Note: every value here is a machine-learned estimate of the named method's result; none was calculated or measured. Some random noise has been added.

Applied to an interface between VSi2 (CrSi2 type) and Ge(110) containing an interstitial C atom (remark: an idealized interface), ML-predicted r2SCAN gives the dopant segregation energy (positive if the dopant prefers the semiconductor interior to every interface site) as -3.12 eV.
The ML-predicted r2SCAN data give the interfacial segregation energy for the N interstitial at the boundary between Si(001) and a film of Yb (remark: an idealized interface) as -2.7 eV.
The ML-predicted r2SCAN value of the best-site segregation energy for the Fe_i defect at an interface site in the Au/SiGe(001) stack (remark: an idealized interface) is -0.9 eV.
The interface segregation energy for an interstitial Nb atom at the boundary between Si(001) and a film of Nb (bcc) (remark: an idealized interface), according to ML-predicted r2SCAN, is -2.72 eV.
Next is a single Ti interstitial at an interface site in the NiAl/Si(110) stack (remark: an idealized interface), where ML-predicted r2SCAN puts the segregation energy per atom (most stable interface position minus a position inside the semiconductor) at -1.43 eV.
Based on ML-predicted r2SCAN, the interfacial segregation energy for an extra Pt atom between lattice sites at the interface between Cd (hcp) and Si(001) (remark: an idealized interface) is estimated at about -2.04 eV.
System: a single Cr interstitial at the Si(001) face beneath a layer of amorphous Zr0.6Tm0.4O1.54N0.17 (remark: an idealized interface; a learned potential made the glass); functional: ML-predicted r2SCAN; bulk-to-interface segregation energy: about -4.64 eV.
The ML-predicted r2SCAN value of the solute segregation energy (energy with the dopant at its preferred interface site less that with it in the semiconductor) for C at a site normally held by Si at an interface site in the GdSi2/Si(110) stack (remark: an idealized interface) is -1.6 eV.
For the segregation energy (best interface site versus semiconductor bulk, negative values favour pile-up) of substitutional Zn on the Si site in the interfacial region of Cr (bcc)/Si(111) (remark: an idealized interface), ML-predicted r2SCAN yields -1.9 eV.
For the segregation energy for the S_Si substitutional defect at the buried interface of HfGe2-covered Si(001) (remark: an idealized interface), the ML-predicted r2SCAN value is -2.7 eV.
Turning to substitutional Se on the Si site at an interface site in the Zr5Te4/Si(110) stack (remark: an idealized interface), the ML-predicted r2SCAN interface segregation energy (referenced to the dopant inside the semiconductor, negative if the best interface site attracts it) amounts to -3.0 eV.
Method: ML-predicted r2SCAN; property: segregation energy (energy change on moving the dopant from inside the semiconductor to its most stable interface site); structure: the N_Si substitutional defect at the interface of Hf3Ge2 (U3Si2 type) on Si(001) (remark: an idealized interface); value: -2.2 eV.
The entry for a substitutional Zn atom at the interface of TiPt3 (relaxed from COD 1539263) on Ge(001) (remark: an idealized interface) records the ML-predicted r2SCAN segregation energy (energy change on moving the dopant from inside the semiconductor to its most stable interface site) as -0.7 eV.
Using ML-predicted r2SCAN, we find that the segregation energy per atom (most stable interface position minus a position inside the semiconductor) for the amorphous Zr0.9Y0.1O1.95/Si(001) heterointerface hosting a substitutional C atom (remark: an idealized interface; a learned potential made the glass) is -1.3 eV.
Going by ML-predicted r2SCAN, the dopant segregation energy (positive if the dopant prefers the semiconductor interior to every interface site) for a single W interstitial where Au2Ga meets Si(001) (remark: an idealized interface) should be -1.05 eV.
The ML-predicted r2SCAN functional places the best-site segregation energy for Cr at an interstitial site at the interface that Si(001) forms with amorphous Ga0.7La0.3O1.5 (remark: an idealized interface; a learned potential made the glass) at 0.06 eV.
[ML-predicted r2SCAN] The energy of segregation (dopant at the optimal interface site minus dopant in the semiconductor) for the Au interstitial at the boundary between Si(111) and a film of ZrCu5 (relaxed from COD 1524372) (remark: an idealized interface) is about -2.63 eV.
The value we adopt for the ML-predicted r2SCAN dopant segregation energy of an interface between amorphous Ga2O3 and Si(001) containing substitutional Sb (remark: an idealized interface; a learned potential made the glass) is -0.20 eV.
